Calculated results with some random noise added

{"formula": "beta-Ga2O3", "sg": "C2/m", "case": "Zn occupying one Ga site next to the Sn_Ga substitutional defect", "xc": "approximate HSE06", "complex binding energy, Sn_Ga(+1) + Zn_Ga(+1) → Sn_Ga–Zn_Ga(+2) [eV]": 0.07}
{"formula": "wurtzite GaN", "sg": "P63mc", "case": "B_Ga-Fe_Ga complex", "xc": "approximate HSE06", "+1/0 charge-state transition energy above the VBM [eV]": -0.1}
{"formula": "cubic diamond (C)", "case": "Al_C-Al_C pair", "xc": "approximate HSE06", "neutral-state association energy [eV]": 3.28}
{"formula": "zinc-blende GaAs", "case": "As on Ga's site next to a vacancy of Ga", "xc": "approximate HSE06", "remark": "As_Ga–v_Ga can rearrange into a lower defect; v_Ga can rearrange into a lower defect", "binding energy (positive if they attract) (As_Ga(+2) + v_Ga(-2) → As_Ga–v_Ga(0)) [eV]": 1.69}
{"formula": "monoclinic HfO2", "case": "Ca on Hf's site next to Lu on Hf's site", "xc": "approximate HSE06", "remark": "the host may rearrange around Ca_Hf–Lu_Hf(0); the host may rearrange around Ca_Hf(0)", "binding energy of the neutral pair [eV]": 1.1}
{"formula": "silicon", "case": "Sb_Si-Sb_Si complex", "xc": "approximate HSE06", "pair binding energy (Sb_Si(+1) + Sb_Si(+1) + e⁻ → Sb_Si–Sb_Si(+1)) [eV]": 0.12}
{"formula": "AlAs", "case": "Ti substituting Al and migrating via a Al vacancy [-2], zinc-blende", "xc": "approximate r2SCAN", "rate-limiting migration barrier (in all three dimensions) [eV]": 1.6}
{"formula": "bixbyite Y2O3", "case": "Zr-on-Y substitution and one Hf atom in place of a host Y atom on neighbouring sites", "xc": "approximate HSE06", "complex binding energy, Hf_Y(0) + Zr_Y(0) → Hf_Y–Zr_Y(0) [eV]": 0.32}
{"formula": "bulk 2H-MoS2", "case": "Zn(i)^+2", "xc": "approximate r2SCAN", "migration enthalpy (within the (0 0 1) plane) [eV]": 0.76}
{"formula": "wurtzite AlN", "case": "nearest-neighbor pair of Ti substituting for Al and Be substituting for Al", "xc": "approximate HSE06", "binding energy of the complex formed via Be_Al(-1) + Ti_Al(+1) → Be_Al–Ti_Al(0) [eV]": 0.69}
{"formula": "zircon-type HfSiO4", "case": "nearest-neighbour configuration of N at a site normally held by O and a single Si atom replacing Hf", "xc": "approximate HSE06", "binding energy (attraction positive) for N_O(+1) + Si_Hf(0) → N_O–Si_Hf(+1) [eV]": 1.63}
{"formula": "α-Al2O3", "case": "C on Al's site next to N on O's site", "xc": "approximate HSE06", "remark": "C_Al–N_O(-6) can rearrange into a lower defect; C_Al–N_O(-6) has rearranged away from the named sites; some electrons of C_Al–N_O(-6) may be the host's own; C_Al–N_O(-6) may not be converged; the host may rearrange around C_Al–N_O(-6); the host may rearrange around C_Al(-3)", "binding energy of the complex formed via C_Al(-3) + N_O(-1) + 2 e⁻ → C_Al–N_O(-6) [eV]": 0.09}